Task: estimate the ML-r²SCAN and r²SCAN+rVV10 result for cubic RbK₂P (Fm-3m).
Answer: static εr 16.7

Q: What does ML-r²SCAN give for rhombohedral Y₄AgBiS₈(11-20) (R3m)?
A: The surface formation energy is 0.67 J/m^2.

Q: What does ML-HSE06 give for triclinic La₃₆CrW₅O₇₂ (P-1)?
A: The predicted band-gap energy is 2.37 eV.

Task: estimate the ML-r²SCAN result for triclinic Rb₂FeBO₄ (P1).
Answer: bulk modulus 42.8 GPa

Q: What does ML-r²SCAN give for a neutral lead vacancy defect in orthorhombic PbS₂ (Pnnm) (Pb-rich)?
A: The formation enthalpy is 1.64 eV.

Task: estimate the ML-r²SCAN result for Br-doped Mo at 600 K.
Answer: segregation free energy at grain boundaries (ΔF_seg) -1.75 eV

Q: What does ML-r²SCAN+rVV10 with HSE06 band edges give for titanium incorporated on the zinc sublattice in hexagonal ZnTe (P6₃mc) (remark: further charges may be stable)?
A: The (0/-) acceptor level above the valence band is 2.07 eV.

Task: estimate the ML-r²SCAN result for CaAg6Ge3O10 (Pm).
Answer: hole effective mass mh* 2.77 m0